{"formula": "rubidium barium selenide (Rb₄BaSe₃)", "sg": "R-3m", "case": "(0001) surface", "xc": "ML-r2SCAN+rVV10", "surface energy per unit area [J/m^2]": 0.26}
{"formula": "Y₂Be₂GeAs(10-12) surface", "sg": "P6₃mc", "xc": "ML-r2SCAN", "surface energy per unit area [J/m^2]": 1.41}
{"formula": "tin vanadium oxide (SnVO₄)", "sg": "Cm", "case": "(2 1 1) surface", "xc": "ML-r2SCAN", "surface energy per unit area [J/m^2]": 0.84}
{"formula": "lead lutetium selenide (PbLu₂Se₄)", "sg": "Pnma", "case": "(1 0 1) surface", "xc": "ML-r2SCAN+rVV10", "surface energy per unit area [J/m^2]": 0.69}
{"formula": "barium samarium iron telluride (BaSm₂FeTe₅)", "sg": "I4/mcm", "case": "(0 0 1) surface", "xc": "ML-r2SCAN", "surface energy per unit area [J/m^2]": 0.42}
{"formula": "CaCO3", "sg": "Pnma", "case": "(111) surface", "xc": "ML-r2SCAN+rVV10", "surface energy per unit area [J/m^2]": 0.72}
{"formula": "LiTl₂GeF₆(3 3 1) surface", "sg": "Fm-3m", "xc": "ML-r2SCAN", "surface energy per unit area [J/m^2]": 0.16}
{"formula": "La₂Zr₃Si₄Ge₆Ru₅(0 1 0) surface", "sg": "Cmm2", "xc": "ML-r2SCAN+rVV10", "surface energy per unit area [J/m^2]": 1.56}
{"formula": "dysprosium yttrium oxide (Dy₃YO₆)", "sg": "Pna2₁", "case": "(0 1 0) surface", "xc": "ML-r2SCAN+rVV10", "surface energy per unit area [J/m^2]": 1.60}
{"formula": "HgMg₂Te₂S(0 1 0) surface", "sg": "Cmc2₁", "xc": "ML-r2SCAN+rVV10", "surface energy per unit area [J/m^2]": 0.39}
{"formula": "Sc₂AsP(1 0 0) surface", "sg": "I4₁/amd", "xc": "ML-r2SCAN", "surface energy per unit area [J/m^2]": 0.77}
{"formula": "bismuth aluminum oxide (BiAlO₃)", "sg": "P2₁", "case": "(0 0 1) surface", "xc": "ML-r2SCAN", "surface energy per unit area [J/m^2]": 0.84}